Estimates, from a fitted model

Columns: ML-estimated transverse sound velocity [km/sec]; ML-estimated T_m [K]; ML-estimated enthalpy of formation from the elements [eV per atom]; ML-estimated thermal conductivity [W/(m K)]
Ti2YC0.3N0.7: 3.81 2000 -0.92 7.7
Br$_{2}$Pt: 1.13 680 -0.32 3.78